Calculated results with some random noise added

m-HfO<sub>2</sub>, Li–In complex (Li<sub>i</sub>–In<sub>Hf</sub>) by approximate HSE06 hybrid DFT -> binding energy (positive if they attract) (Fermi level at mid-gap) 0.59 eV